{"formula": "orthorhombic Cu5GePdPt", "sg": "Pbam", "xc": "ML-DFT (r2SCAN)", "shear modulus [GPa]": 52}
{"formula": "Cu3(AsO4)2", "sg": "R-3m", "xc": "ML-r2SCAN+U", "shear modulus [GPa]": 50}
{"formula": "triclinic La2Cr2CdGa2O10", "sg": "P-1", "xc": "ML-DFT (r2SCAN)", "shear modulus [GPa]": 76}
{"formula": "AgSc2InS5", "sg": "C2/m", "xc": "ML-DFT (r2SCAN)", "shear modulus [GPa]": 25.9}
{"formula": "tetragonal Sc5Y2Ta3Os10", "sg": "P4mm", "xc": "ML-DFT (r2SCAN)", "shear modulus [GPa]": 101}
{"formula": "tetragonal Ti2MnNbZn2", "sg": "I4/mmm", "xc": "ML-DFT-PBEsol", "shear modulus [GPa]": 54}
{"formula": "hexagonal Pt2InAs", "sg": "P-6m2", "xc": "ML-r2SCAN+rVV10", "shear modulus [GPa]": 39.7}
{"formula": "monoclinic DySi3O", "sg": "P2_1/m", "xc": "ML-r2SCAN+rVV10", "shear modulus [GPa]": 59}
{"formula": "TmMgIn", "sg": "P-62m", "xc": "ML-DFT (r2SCAN)", "shear modulus [GPa]": 45.2}
{"formula": "monoclinic Fr3Cs3Ta2O8", "sg": "P2/c", "xc": "ML-r2SCAN+rVV10", "shear modulus [GPa]": 9.2}
{"formula": "tetragonal BaMn3S4", "sg": "P4/mmm", "xc": "ML-r2SCAN+rVV10", "shear modulus [GPa]": 27.0}
{"formula": "YCu3Au4O12", "sg": "Im-3", "xc": "ML-r2SCAN+U", "shear modulus [GPa]": 68}
{"formula": "ZrTiCu6Rh7W", "sg": "Amm2", "xc": "ML-DFT (r2SCAN)", "shear modulus [GPa]": 78}
{"formula": "orthorhombic LaMgAl6P4", "sg": "F222", "xc": "ML-DFT (r2SCAN)", "shear modulus [GPa]": 40.5}
{"formula": "monoclinic Ba2Ir2Ga2B", "sg": "C2/m", "xc": "ML-DFT (r2SCAN)", "shear modulus [GPa]": 23.8}
{"formula": "monoclinic HfMgAl2ZnSiN6", "sg": "Pc", "xc": "ML-DFT (r2SCAN)", "shear modulus [GPa]": 91}